ML estimates (not calculations):

With ML-HSE06 hybrid DFT, we obtain for triclinic C36H38 [P-1] a predicted band gap of 3.53 eV.

With ML-HSE06 hybrid DFT, we obtain for rhombohedral ZnSbAsTe [R-3m] a predicted band gap of 0.15 eV.

Calculations on cubic Bi3Co3O11 [Pn-3] with ML-HSE06 hybrid DFT yield a predicted band gap of 0.00 eV.

With ML-HSE06 hybrid DFT, we obtain for orthorhombic Bi3VO7 [C2221] a predicted band gap of 1.84 eV.

Calculations on Tl2HgGeS4 [P-4] with ML-HSE06 hybrid DFT yield a predicted band gap of 2.03 eV.

With ML-HSE06 hybrid DFT, we obtain for tetragonal RbNbO3 [P4mm] a predicted band gap of 3.17 eV.

Calculations on monoclinic C6H8N2O4 [P21/c] with ML-HSE06 hybrid DFT yield a predicted band gap of 4.15 eV.

With ML-HSE06 hybrid DFT, we obtain for monoclinic LaY3O6 [C2] a predicted band gap of 5.32 eV.

With ML-HSEsol, we obtain for monoclinic Lu4ScTi3BO15 [C2/c] a predicted band gap of 4.61 eV.

Calculations on rhombohedral K3Tl3SnO8 [R-3m] with ML-HSEsol yield a predicted band gap of 2.35 eV.

With ML-G0W0 with spin-orbit coupling, we obtain for trigonal Mg2In2Se3S2 [P-3m1] a predicted band gap of 2.07 eV.

With ML-HSE06 hybrid DFT, we obtain for monoclinic Al8GeO14 [Cm] a predicted band gap of 5.40 eV.

Calculations on tetragonal Ca4Mg4In7Co [P4/mmm] with ML-HSE06 hybrid DFT yield a predicted band gap of 0.00 eV.

Calculations on orthorhombic Ba4ZnBi8 [Pmm2] with ML-HSE06 hybrid DFT yield a predicted band gap of 0.00 eV.

With ML-HSE06 hybrid DFT, we obtain for monoclinic Na3AuO7 [Cm] a predicted band gap of 2.85 eV.

With ML-HSE06 hybrid DFT, we obtain for cubic Bi12CdO20 [I23] a predicted band gap of 0.04 eV.